Estimates, from a fitted model

For each compound: ML-estimated bulk modulus [GPa]; ML-estimated highest phonon frequency [cm⁻¹]; ML-estimated average volume per atom [Å³]
palladium manganese silicide (Pd₂MnSi₂) is 153 393 14.19
tantalum vanadium silicide (Ta₂VSi) is 206 370 15.46
silver selenide (AgSe₃) is 28.0 247 24.5
hexagonal nickel carbide (Ni₂C) (P6₃/mmc) is 217 714 9.19
Ca5(Fe7S13)2 is 48.5 403 19.32
praseodymium scandium silicide (PrScSi₂) is 88 361 21.0
orthorhombic intermetallic MnBi₂ (Pnnm) is 38.8 147 26.6
magnesium tin antimonide (MgSnSb₂) is 43.9 263 33.6
SrH2O2 (P-3m1) is 31.4 3948 12.00
NiH₂SeO₅ is 54 2303 10.27
Ir0.1Rh0.9 is 275 237 13.78
PW₃Au₂ is 243 366 15.72
intermetallic YMo₂ is 150 290 19.76
bismuth phosphide (BiP) is 43.8 276 25.9
BaLuTaBr₂O₁₀ is 52 879 15.67
zirconium gallium carbide (Zr₂GaC) is 140 564 16.67